Machine-learning estimates, not calculations

estimated DFT-HSE06 predicts that the P–Ta complex (P(Sb)–Ta(Ga)) in zinc blende gallium antimonide [F-43m] has a binding energy (positive if they attract) (Fermi level at the valence band's top) of 0.17 eV. estimated DFT-HSE06 predicts that Hf on Al's site next to interstitial Cu in theta-Al2O3 [C2/m] has a binding energy (positive if they attract) (Hf_Al(+1) + Cu_i(+1) → Hf_Al–Cu_i(+2)) of -0.29 eV. surrogate DFT-HSE06 predicts that Ge on In's site next to P on In's site in bixbyite In2O3 [Ia-3] has a binding energy (positive if they attract) (Fermi level at the conduction band's bottom) of 0.36 eV. ML-estimated DFT-HSE06 predicts that N on O's site next to N on O's site in HfO2 [Pca21] has a binding energy (positive if they attract) (N_O(+1) + N_O(+2) → N_O–N_O(+3)) of 3.03 eV. ML-DFT-HSE06 gives Sn on Zr's site next to Sr on Zr's site in monoclinic ZrO2 [P21/c] a binding energy (positive if they attract) (between neutral defects) of 0.52 eV. ML-estimated DFT-HSE06 predicts that the La–Cl complex (La(Ga)–Cl(i)) in β-gallium oxide [C2/m] has a binding energy (positive if they attract) (La_Ga(0) + Cl_i(0) → La_Ga–Cl_i(0)) of 0.42 eV. ML-predicted DFT-HSE06 gives the Zr–Be complex (Zr(Si)–Be(i)) in low quartz (silica) a binding energy (positive if they attract) (between neutral defects) of 0.65 eV. estimated DFT-HSE06 gives the Fe–O complex (Fe(La)–O(i)) in hexagonal lanthanum oxide a binding energy (positive if they attract) (Fe_La(-3) + O_i(-2) → Fe_La–O_i(-5)) of -0.25 eV.